Machine-learning estimates, not calculations

crystal, symmetry, case, method, remark, result
alpha-Al2O3, R-3c, Li replacing an Al atom paired with W on the Al site, surrogate HSE06, -, binding energy (attraction positive) for Li_Al(-2) + W_Al(+1) → Li_Al–W_Al(-1) 1.09 eV
wurtzite AlN, -, interstitial Fe paired with a Na atom at an interstitial site, estimated HSE06, -, binding energy for E_F pinned at the conduction band's bottom 0.81 eV
cubic C, No. 227, complex of a vanadium substitutional and a B substitutional, estimated hybrid DFT (HSE06), shallow levels aren't counted, (0/−1) thermodynamic transition level above the valence band edge 4.09 eV
anatase TiO2, -, V_Ti-K_i pair, ML-predicted HSE06, -, binding energy of the neutral pair 2.59 eV